# Predictions of a model fitted to DFT for possibly hypothetical materials (not calculations)

compound; theory; remark; static dielectric constant
amorphous Ni34Sn34Ta24Si8 oxide; ML-r2SCAN; a learned potential made the glass; 14.0
melt-quenched amorphous Al2O3–SiO2–P2O5 (39 mol% Al2O3, 58.2 mol% SiO2, 2.8 mol% P2O5); ML-r2SCAN; a learned potential made the glass; 5.86
amorphous Sn9Se91; ML-r2SCAN; a learned potential made the glass; 9.2
melt-quenched amorphous GeO2–TiO2–SiO2 (49 mol% GeO2, 38 mol% TiO2, 13 mol% SiO2); ML-r2SCAN; a learned potential made the glass; 9.3
melt-quenched amorphous Si0.6Al0.21Ta0.13B0.06O0.77N0.77; ML-r2SCAN; a learned potential made the glass; 8.5
amorphous Fe80Al20 oxide; ML-r2SCAN; a learned potential made the glass; 13.8
melt-quenched amorphous Ga2O3–GeO2–K2O–B2O3 (35.2 mol% Ga2O3, 43.8 mol% GeO2, 10.9 mol% K2O, 10.2 mol% B2O3); ML-r2SCAN; a learned potential made the glass; 8.0
melt-quenched amorphous Y0.59Zr0.41O1.24N0.31; ML-r2SCAN; a learned potential made the glass; 22.1
melt-quenched amorphous Si0.64Ca0.36O0.87N0.51; ML-r2SCAN; a learned potential made the glass; 9.5
melt-quenched amorphous SiO2–PbO–HfO2 (62 mol% SiO2, 31 mol% PbO, 7 mol% HfO2); ML-r2SCAN; a learned potential made the glass; 9.0
melt-quenched amorphous Al2O3–SiO2–CaO (26.6 mol% Al2O3, 41.8 mol% SiO2, 31.6 mol% CaO); ML-r2SCAN; a learned potential made the glass; 7.7
melt-quenched amorphous Ge42As26Se32 (at.%); ML-r2SCAN; a learned potential made the glass; 18.9
melt-quenched amorphous Mg53N47 (at.%, 2.895 g/cm3); ML-r2SCAN; a learned potential made the glass; 11.9
amorphous Sn51Zn32Ga11Sb6 oxide; ML-r2SCAN; a learned potential made the glass; 14.3
amorphous Ta54Mo46 oxynitride with 90% N; ML-r2SCAN; a learned potential made the glass; 23.8
melt-quenched amorphous Ta2O5–Al2O3–HfO2 (33.6 mol% Ta2O5, 30.3 mol% Al2O3, 36.1 mol% HfO2); ML-r2SCAN; a learned potential made the glass; 14.4
melt-quenched amorphous B2O3–HfO2 (51.5 mol% B2O3, 48.5 mol% HfO2); ML-r2SCAN; a learned potential made the glass; 7.7
melt-quenched amorphous SiO2–Y2O3–HfO2 (77.5 mol% SiO2, 12.4 mol% Y2O3, 10.1 mol% HfO2); ML-r2SCAN; a learned potential made the glass; 7.40
melt-quenched amorphous TeO2–La2O3 (71.8 mol% TeO2, 28.2 mol% La2O3); ML-r2SCAN; a learned potential made the glass; 17.8
melt-quenched amorphous Al2O3–Nb2O5–HfO2 (34.7 mol% Al2O3, 30.6 mol% Nb2O5, 34.7 mol% HfO2); ML-r2SCAN; a learned potential made the glass; 15.5
melt-quenched amorphous SiO2–K2O–Na2O–B2O3 (75 mol% SiO2, 13.8 mol% K2O, 6.3 mol% Na2O, 5 mol% B2O3); ML-r2SCAN; a learned potential made the glass; 5.38
melt-quenched amorphous GeO2–TiO2–Y2O3 (76.3 mol% GeO2, 20.6 mol% TiO2, 3.1 mol% Y2O3); ML-r2SCAN; a learned potential made the glass; 8.4
amorphous Al60Pb40 oxide; ML-r2SCAN; a learned potential made the glass; 13.2
amorphous Hf67Al31Sc2 oxynitride with 6% N; ML-r2SCAN; a learned potential made the glass; 16.7